# Learned estimates of DFT results for possibly hypothetical materials (not first-principles results)

[ML-r2SCAN+D4] Bi1 I4 Li1 (C2/m): modulus of rigidity (G) = 7.4 GPa
[ML-r2SCAN+rVV10] Pm-3m ScPt3(100) on Fm-3m TaC(100) (remark: this method failed a lab check): ideal work of separation = 3.05 J m-2
[ML-r²SCAN] Mg2TiAl3Ga6Si8Ni4 (P1): modulus of rigidity (G) = 63 GPa
[ML-r²SCAN] TeSb2O6 (P21): estimated electronic band gap = 2.96 eV
[ML-r²SCAN] Ga3 Mg3 Pd2 Zn1 (C2): Drude plasma energy ħΩ_p = 5.20 eV
[ML-r2SCAN with HSE06 band edges] Co₂Si/BAs(001) (remark: this method failed a lab check): Schottky barrier height for electrons = 1.40 eV
[ML-r2SCAN+rVV10 with HSE06 band edges] Cmce P(010) on P63mc ZnO(0001)B, fit 2: valence band offset (P relative to ZnO) = 1.68 eV
[ML-r2SCAN+rVV10] As4 O16 P1 Sb3 (P-1) (remark: without LO-TO splitting): highest Γ-point phonon frequency = 1067 cm⁻¹
[ML-r²SCAN] amorphous Co₈₁Ti₁₀B₉ alloy (remark: a learned potential made the glass): energy of formation ΔEf = 0.01 eV atom⁻¹
[ML-r2SCAN+rVV10 with HSE06 band edges] P63/mmc WSe2(0001) on I-42d CuInS2(110): valence band offset (WSe₂ relative to CuInS₂) = 0.49 eV
[ML-HSE] InScS2 (P2/m): estimated electronic band gap = 0.97 eV
[ML-r2SCAN+rVV10 with HSE06 band edges] monolayer HfS2 on PtTe (remark: this method failed a lab check): Schottky barrier height for electrons = 0.28 eV
[ML-DD-RSH-CAM] Ag1 Te3 Y1 Zn1 (P-1), V_Ag center (remark: further charges may be stable): (0/1-) thermodynamic transition level above the valence band edge = 0.00 eV
[ML-r2SCAN+rVV10 with HSE06 band edges] tetragonal BaO₂(001)/rhombohedral RbHoS₂(10-14) heterojunction, fit 2 (remark: 4f levels left out): valence band offset (BaO₂ relative to RbHoS₂) = -0.90 eV
[ML-r²SCAN] La2Pt3Cu5 (Ibam): intrinsic resistivity at 300 K = 38.2 μΩ cm
[ML-HSE] Ca4 O5 Sr1 (C2/m), Gd_Ca center (remark: further charges may be stable; 4f levels left out): (1+/0) thermodynamic transition level above the valence band edge = 5.25 eV